Estimates for ideal, clean interfaces

δ-NbN(100) on a lithium hydroxide (001) substrate was studied in ML-r2SCAN+rVV10 (remark: this method failed a lab check: work of separation), where its ideal work of separation equals 0.63 J m-2.

Within ML-r2SCAN+rVV10, Pm-3m LaPb3(110) on I4/mcm Ta5Si3(110) is found to have an ideal work of separation of 2.48 J m-2.

R-3m Ca2PI(0001) on P213 FeSi(100) was studied in ML-r2SCAN+rVV10, where its ideal work of separation equals 0.51 J m-2.

Within ML-r2SCAN+rVV10, I41md NbAs(101) on Pm-3m MgPd(110) is found to have an ideal work of separation of 2.26 J m-2.

zinc aluminate (100) on a potassium nickel trifluoride (100) substrate was studied in ML-r2SCAN+rVV10, where its ideal work of separation equals 1.61 J m-2.

Within ML-r2SCAN+rVV10, Pnnm PtO2(010) on P3121 BeF2(10-10) is found to have an ideal work of separation of 1.57 J m-2.

Ba<sub>2</sub>Nb<sub>5</sub>O<sub>9</sub>(001) on a ScPd<sub>3</sub>(100) substrate was studied in ML-r2SCAN+rVV10, where its ideal work of separation equals 2 J m-2.

Within ML-r2SCAN+rVV10, Fm-3m Yb(110) on Pm-3m YbIn(110) is found to have an ideal work of separation of 1.66 J m-2.

Within ML-r2SCAN+rVV10, platinum(111) on a zirconium monotelluride (11-20) substrate is found to have an ideal work of separation of 3.28 J m-2.

I41/amd Zr9S2(001) on Fm-3m GeTe(100) was studied in ML-r2SCAN+rVV10 (remark: this method failed a lab check: work of separation), where its ideal work of separation equals 2.77 J m-2.

platinum(II) sulfide (101) on a rubidium auride (110) substrate was studied in ML-r2SCAN+rVV10, where its ideal work of separation equals 1.02 J m-2.

Within ML-r2SCAN+rVV10, gold(111) on an YGe<sub>3</sub>(021) substrate is found to have an ideal work of separation of 2.05 J m-2.

Within ML-r2SCAN+rVV10, zinc germanium nitride (100) on a lanthanum oxysulfide (01-11) substrate is found to have an ideal work of separation of 1.49 J m-2.

Within ML-r2SCAN+rVV10, scandium monosilicide (001) on a Mo<sub>3</sub>Ga(110) substrate is found to have an ideal work of separation of 3.61 J m-2.

Within ML-r2SCAN+rVV10, tetragonal molybdenum dioxide (100) on a lithium(110) substrate is found to have an ideal work of separation of 2.55 J m-2.

a cadmium(0001) coating on rock salt-type hafnium nitride (001) was studied in ML-r2SCAN+rVV10 (remark: this method has passed no lab check, and failed one on pairs that react), where its ideal work of separation equals 1.62 J m-2.